MnCaSiS4 (space group No. 63) was studied in ML-DFT (r2SCAN), where its mean electron mass equals 1.13 m_e.
Within ML-DFT (r2SCAN), Gd6Nb2TeMoO20 (space group No. 1) is found to have a mean electron mass of 7.0 m_e.
Within ML-DFT (r2SCAN), GaRbPH (space group No. 156) is found to have a mean electron mass of 0.198 m_e.
Within ML-DFT (r2SCAN), GaBa3N3 (space group No. 160) is found to have a mean electron mass of 0.57 m_e.
Within ML-r2SCAN+rVV10, PaRbI2Br8 (space group No. 2) is found to have a mean electron mass of 15.9 m_e.
GeVO4 (space group No. 13) was studied in ML-r2SCAN+U, where its mean electron mass equals 3.7 m_e.
Bi2InK3S6 (space group No. 12) was studied in ML-r2SCAN+rVV10, where its mean electron mass equals 0.48 m_e.
Within ML-r2SCAN+U, GaNiO3 (space group No. 73) is found to have a mean electron mass of 1.93 m_e.
Within ML-r2SCAN+rVV10, CdLiRbSe2 (space group No. 119) is found to have a mean electron mass of 0.222 m_e.
AsO2F (space group No. 15) was studied in ML-DFT (r2SCAN), where its mean electron mass equals 0.51 m_e.
Within ML-r2SCAN+rVV10, titanyl nitrate (TiO(NO3)2) (space group No. 14) is found to have a mean electron mass of 5.0 m_e.
Within ML-r2SCAN+rVV10, Ba21B7Sb21Te3As2 (space group No. 53) is found to have a mean electron mass of 1.07 m_e.
BaTl2TiF8 (space group P2/m) was studied in ML-DFT (r2SCAN), where its mean electron mass equals 9.9 m_e.
TlNb2KCl12 (space group No. 12) was studied in ML-r2SCAN+rVV10, where its mean electron mass equals 3.9 m_e.
K2Mn(SeO3)2 (space group R-3m) was studied in ML-r2SCAN+U, where its mean electron mass equals 2.23 m_e.
Within ML-r2SCAN+U, SrNi3B4O12 (space group No. 1) is found to have a mean electron mass of 3.7 m_e.
Sc5Tl3O12 (space group No. 1) was studied in ML-r2SCAN, without spin-orbit coupling, over all directions, where its mean electron mass equals 0.47 m_e.
Within ML-r2SCAN+rVV10, HfGeSe3 (space group No. 62) is found to have a mean electron mass of 0.61 m_e.
Within ML-r2SCAN+U, CaZnNiF6 (space group P-31c) is found to have a mean electron mass of 14.7 m_e.
InMgClO5 (space group No. 5) was studied in ML-DFT (r2SCAN), where its mean electron mass equals 0.89 m_e.
Ba3GaN3HF (space group Cc) was studied in ML-DFT (r2SCAN), where its mean electron mass equals 1.01 m_e.
Within ML-DFT (r2SCAN), Cd2ZnPuO6 (space group R3) is found to have a mean electron mass of 10.6 m_e.
Ag2Tl2Al2SeS5 (space group No. 2) was studied in ML-HSE06 with spin-orbit coupling where it matters, over all directions, where its mean electron mass equals 0.52 m_e.
Within ML-r2SCAN+U, HfS4O12 (space group C2/c) is found to have a mean electron mass of 4.1 m_e.
Within ML-DFT (r2SCAN), GaBi3Te6 (space group No. 14) is found to have a mean electron mass of 0.33 m_e.
PdC6N4H8Cl2 (space group P-1) was studied in ML-r2SCAN+rVV10, where its mean electron mass equals 6.4 m_e.
Within ML-DFT (r2SCAN), Bi4Ti3ZrO14 (space group No. 20) is found to have a mean electron mass of 1.29 m_e.
Zn2CuSO6 (space group No. 15) was studied in ML-DFT (r2SCAN), where its mean electron mass equals 12.9 m_e.
USrNa2O4 (space group No. 10) was studied in ML-DFT (r2SCAN), where its mean electron mass equals 2.52 m_e.
ZnLaRbTe3 (space group No. 63) was studied in ML-r2SCAN+rVV10, where its mean electron mass equals 0.55 m_e.
Ba4NiNb10O30 (space group C2) was studied in ML-r2SCAN+U, where its mean electron mass equals 1.41 m_e.
CeCs2Cl4F2 (space group No. 12) was studied in ML-r2SCAN+rVV10, where its mean electron mass equals 48 m_e.